Machine-learning estimates, not calculations

According to estimated r2SCAN+rVV10, a CrB4(001)/PdF4(010) junction (remark: this method failed a lab check: work of separation) has a work of separation of 5.6 J/m². At the estimated r2SCAN+rVV10 level, a Ti3AlC(111)/BaAg5(0001) junction shows a work of separation of 2.8 J/m².